ML estimates for possibly hypothetical materials (not first-principles results)

1. W host with Ba solute at T = 600 K: ML-DFT (r2SCAN) free energy of segregation to grain boundaries -3.08 eV
2. O in W at 500 K: ML-DFT (r2SCAN) free energy of segregation to grain boundaries -3.16 eV
3. In in Cu at 900 K: ML-DFT (r2SCAN) free energy of segregation to grain boundaries -0.54 eV
4. Ag host with Ba solute at T = 500 K: ML-DFT (r2SCAN) free energy of segregation to grain boundaries -1.41 eV